Approximate values from a learned model for real and hypothetical materials (not calculations):

[ML-r²SCAN+rVV10 shifted to the HSE06 gap] TlSmS2 (R-3m): long-wavelength birefringence = 0.052
[ML-r²SCAN+rVV10 shifted to the HSE06 gap] C₇H₆Se₂O₂Mo (Pna2₁): long-wavelength birefringence = 0.196